# ML estimates for materials that may not exist (not first-principles results)

ML-DFT-HSE06 predicts that Au₃F₈ (P2₁/c) has an estimated band gap with SOC of 2.7 eV. ML-r2SCAN+U gives AgMnTi(PO₄)₃ (R3c) a hole DOS effective mass of 5 m_e.